Machine-learning estimates for possibly hypothetical materials

[ML-r²SCAN] Nb4Ag2O11 (Cc): E_b (electron polaron) = 260 meV
[ML-r²SCAN] MgSO3 (Pnma): E_b (electron polaron) = 281 meV
[ML-r²SCAN] alpha-VNaO2: E_b (electron polaron) = 167 meV
[ML-r²SCAN] Si2O(PO4)2 (P1): E_b (electron polaron) = 191 meV
[ML-r2SCAN+rVV10 and r2SCAN] ordered InSe0.5S2.5 (P1): E_b (electron polaron) = 49 meV
[ML-r2SCAN+rVV10 and r2SCAN] BaSrCaSbN (Cc): E_b (electron polaron) = 31 meV
[ML-r²SCAN] Mg2CsP3O10 (P42/mcm): E_b (electron polaron) = 167 meV
[ML-r²SCAN] Sr3V6O6N8 (Cc): E_b (electron polaron) = 193 meV